Estimates for ideal, clean interfaces

compound & theory & remark & work of separation [J/m²] \\
\hline
Pm-3m HoTl(111) on Pm-3m TbHg(110) & ML-estimated r2SCAN+rVV10 & - & 2.1 \\
TiAl3(112) covered by NdZn(110) & ML-estimated r2SCAN+rVV10 & - & 2.42 \\
WN(10-10) covered by Tb(0001) & ML-estimated r2SCAN+rVV10 & - & 3.5 \\
Pm-3m ScRh3(100) on Pm-3m ScPt3(100) & ML-estimated r2SCAN+rVV10 & - & 5.23 \\
Hf-terminated orthorhombic perovskite-structured SrHfO3(101)–Li(110) interface & ML-estimated r2SCAN+rVV10 & this method failed a lab check: a work of adhesion's change between two substrates & 1.28 \\
I4/mcm Hf2Si(001) on Pm-3m CsPbF3(100) & ML-estimated r2SCAN+rVV10 & this method failed a lab check: work of separation & 2.33 \\
Fm-3m Pt(110) on Fm-3m KH(100) & ML-estimated r2SCAN+rVV10 & this method failed a lab check: work of separation & 2.27 \\
Ti3AlC(111) covered by V3Sb(111) & ML-estimated r2SCAN+rVV10 & - & 4.25 \\